Surrogate-model predictions

ML-r2SCAN+rVV10 gives the ZnSe(111)B [F$\bar{4}$3m]/PbTe(111) [Fm$\bar{3}$m] interface a work of separation (WoS) of 0.66 J/m².
ML-r2SCAN+rVV10 gives the Sn(110) [I4$_{1}$/amd]/RbLuO$_{2}$(0001) [R$\bar{3}$m] interface (remark: this method failed a lab check: work of separation) a work of separation (WoS) of 0.38 J/m².
ML-r2SCAN+rVV10 gives the PdTe(10$\bar{1}$0) [P6$_{3}$/mmc]/Sr$_{3}$SiO(100) [Pnma] interface (remark: this method failed a lab check: work of separation) a work of separation (WoS) of 1.41 J/m².
ML-r2SCAN+rVV10 predicts that the NdS(100) [Fm$\bar{3}$m]/ZnSe$_{2}$(100) [Pa$\bar{3}$] interface (remark: this method failed a lab check: work of separation) has a work of separation (WoS) of 1.31 J/m².
ML-r2SCAN+rVV10 predicts that the Na$_{2}$PtO$_{2}$(010) [Immm]/InSb(100) [F$\bar{4}$3m] interface has a work of separation (WoS) of 0.79 J/m².
ML-r2SCAN+rVV10 gives the Ir$_{2}$Si(010) [Pnma]/Pd$_{5}$B$_{2}$(100) [C2/c] interface a work of separation (WoS) of 3.79 J/m².
ML-r2SCAN+rVV10 gives the YFeO$_{3}$(110) [Pnma]/SrSb$_{2}$O$_{6}$(11$\bar{2}$0) [P$\bar{3}$1m] interface a work of separation (WoS) of 2.52 J/m².
ML-r2SCAN+rVV10 gives the NdCd(100) [Pm$\bar{3}$m]/Ru$_{2}$Si(100) [Pnma] interface a work of separation (WoS) of 4.6 J/m².
ML-r2SCAN+rVV10 gives Pm-3n V3Sn(110) on F-43m BeS(110) (remark: this method failed a lab check: work of separation) a work of separation (WoS) of 2.63 J/m².
ML-r2SCAN+rVV10 gives the CuGaSe$_{2}$(101) [I$\bar{4}$2d]/SrCN$_{2}$(11$\bar{2}$0) [R$\bar{3}$m] interface a work of separation (WoS) of 0.84 J/m².
ML-r2SCAN+rVV10 gives Fm-3m TbN(100) on I-42m Cu2CdSnS4(001) a work of separation (WoS) of 0.98 J/m².
ML-r2SCAN+rVV10 gives the Ni$_{2}$In$_{3}$(01$\bar{1}$1) [P$\bar{3}$m1]/CuAu(001) [P4/mmm] interface a work of separation (WoS) of 2.73 J/m².
ML-r2SCAN+rVV10 predicts that the ZrRu(110) [Pm$\bar{3}$m]/ZrSiO$_{4}$(110) [I4$_{1}$/amd] interface (remark: this method failed a lab check: work of separation) has a work of separation (WoS) of 1.63 J/m².
ML-r2SCAN+rVV10 predicts that I4/mcm Nb5Ge3(211) on Fd-3m Si(111) (remark: this method failed a lab check: work of separation) has a work of separation (WoS) of 3.19 J/m².
ML-r2SCAN+rVV10 predicts that the YNi$_{2}$(111) [Fd$\bar{3}$m]/RuP$_{2}$(001) [Pnnm] interface (remark: this method failed a lab check: work of separation) has a work of separation (WoS) of 3.52 J/m².
ML-r2SCAN+rVV10 gives F-43m CdTe(110) on F-43m BN(100) a work of separation (WoS) of 0.63 J/m².
ML-r2SCAN+rVV10 predicts that Cu(111) on ZrSi2(001) (C49 structure) (remark: this method has passed no lab check, and failed one on pairs that react) has an interfacial cleavage energy of 2.8 J/m².
ML-r2SCAN+rVV10 gives the Nb$_{3}$Au(110) [Pm$\bar{3}$n]/CdSe(11$\bar{2}$0) [P6$_{3}$mc] interface (remark: this method failed a lab check: work of separation) a work of separation (WoS) of 2.29 J/m².
ML-r2SCAN+rVV10 gives the K$_{2}$S(110) [Fm$\bar{3}$m]/Rb$_{3}$AuO(110) [Pm$\bar{3}$m] interface a work of separation (WoS) of 0.37 J/m².
ML-r2SCAN+rVV10 predicts that Pm-3m ScPt3(110) on I-42d CuGaSe2(101) (remark: this method failed a lab check: work of separation) has a work of separation (WoS) of 2.08 J/m².
ML-r2SCAN+rVV10 gives the TiH$_{2}$(112) [I4/mmm]/ScGe$_{2}$(001) [Cmcm] interface a work of separation (WoS) of 1.9 J/m².
ML-r2SCAN+rVV10 predicts that P-3m1 ZrTe2(0001) on P63/mmc Tb(0001) has a work of separation (WoS) of 1.91 J/m².
ML-r2SCAN+rVV10 predicts that Cmcm Hf3AlN(001) on Pnna BiTaO4(010) (remark: this method failed a lab check: work of separation) has a work of separation (WoS) of 1.96 J/m².
ML-r2SCAN+rVV10 gives the Cu$_{2}$CdGeSe$_{4}$(001) [I$\bar{4}$2m]/KrF$_{2}$(112) [I4/mmm] interface a work of separation (WoS) of 0.56 J/m².